1. Tl<sub>2</sub>Cd<sub>2</sub>B<sub>2</sub>As<sub>3</sub>P [P1, #1], temperature: 300: ML-r²SCAN average lattice thermal conductivity κ<sub>L</sub> at 300 K without isotope scattering (Boltzmann transport equation, r2SCAN) 0.70 W m⁻¹ K⁻¹
2. Ba<sub>16</sub>Ag<sub>3</sub>Te<sub>3</sub>As<sub>3</sub>P<sub>6</sub> [Cmce, #64]: ML-r2SCAN+rVV10 average lattice thermal conductivity κ<sub>L</sub> at 300 K without isotope scattering (Boltzmann transport equation, r2SCAN) 0.85 W m⁻¹ K⁻¹
3. NaSrVO<sub>4</sub> [P31c, #159], absolute temperature 300 K: ML-r²SCAN isotope-pure lattice thermal conductivity (LTC) 1.42 W m⁻¹ K⁻¹
4. Sr<sub>2</sub>CrO<sub>3</sub>Cl [P4/nmm, #129], absolute temperature 300 K: ML-r2SCAN+U isotope-pure lattice thermal conductivity (LTC) 4.4 W m⁻¹ K⁻¹
5. BaSeO4 [P21/c]: ML-r²SCAN average lattice thermal conductivity κ<sub>L</sub> at 300 K without isotope scattering (Boltzmann transport equation, r2SCAN) 1.22 W m⁻¹ K⁻¹
6. La3AuO3N2 [Pnma], at 300 K: ML-r²SCAN isotope-pure lattice thermal conductivity (LTC) 4.7 W m⁻¹ K⁻¹
7. Li<sub>2</sub>SrGeSe<sub>4</sub> [I-42m, #121]: ML-r²SCAN average lattice thermal conductivity κ<sub>L</sub> at 300 K without isotope scattering (Boltzmann transport equation, r2SCAN) 2.31 W m⁻¹ K⁻¹
8. HClO<sub>3</sub> [P2<sub>1</sub>2<sub>1</sub>2<sub>1</sub>, #19], absolute temperature 300 K: ML-r2SCAN+rVV10 isotope-pure lattice thermal conductivity (LTC) 1.66 W m⁻¹ K⁻¹
9. TlYTe<sub>2</sub> [R-3m, #166], absolute temperature 300 K: ML-r2SCAN+rVV10 isotope-pure lattice thermal conductivity (LTC) 1.34 W m⁻¹ K⁻¹
10. Tb<sub>2</sub>Ti<sub>2</sub>O<sub>5</sub>Se<sub>2</sub> [I4/mmm, #139], absolute temperature 300 K: ML-r²SCAN isotope-pure lattice thermal conductivity (LTC) 5.7 W m⁻¹ K⁻¹
11. SrIn<sub>4</sub>As<sub>4</sub>S [R3m, #160], absolute temperature 300 K: ML-r2SCAN+rVV10 isotope-pure lattice thermal conductivity (LTC) 7.7 W m⁻¹ K⁻¹
12. CuZnAlTe<sub>3</sub> [C222<sub>1</sub>, #20], temperature: 300: ML-r²SCAN average lattice thermal conductivity κ<sub>L</sub> at 300 K without isotope scattering (Boltzmann transport equation, r2SCAN) 10.3 W m⁻¹ K⁻¹
13. NiV<sub>2</sub>O<sub>6</sub> [I4<sub>1</sub>md, #109], absolute temperature 300 K: ML-r2SCAN+U isotope-pure lattice thermal conductivity (LTC) 3.14 W m⁻¹ K⁻¹
14. NaFeMo<sub>2</sub>O<sub>8</sub> [C2/c, #15], absolute temperature 300 K: ML-r2SCAN+U isotope-pure lattice thermal conductivity (LTC) 1.23 W m⁻¹ K⁻¹
15. SrZnS<sub>2</sub> [Imm2, #44]: ML-r2SCAN+rVV10 average lattice thermal conductivity κ<sub>L</sub> at 300 K without isotope scattering (Boltzmann transport equation, r2SCAN) 2.24 W m⁻¹ K⁻¹
16. LiScAs<sub>2</sub>O<sub>7</sub> [C2, #5], absolute temperature 300 K: ML-r²SCAN isotope-pure lattice thermal conductivity (LTC) 2.73 W m⁻¹ K⁻¹